Properties predicted by machine learning (not simulated directly)

ML-r²SCAN run on Ni2Ag2Sb2Pd6S3 (P4mm) finished: bulk/shear modulus ratio = 3.7
ML-r²SCAN run on ordered AgAl0.5Ga0.5Te2 (I-4), neutral missing silver atom finished: M_tot(with vacancy) − M_tot(pristine) = 0.00 μB
ML-r²SCAN run on Pd4ZnAs (P-3c1) finished: max. plasma freq. = 5.0 eV
ML-r²SCAN run on TiPbSi2O8 (I-4m2) finished: energy separation to the next conduction band = 1.4 eV